Approximate values from a learned model for known or invented materials (not simulated directly)

compound; space group; theory; m_h [mₑ]
Li₂GeSbAsSe₂S; Cc; ML-DFT (r2SCAN); 0.7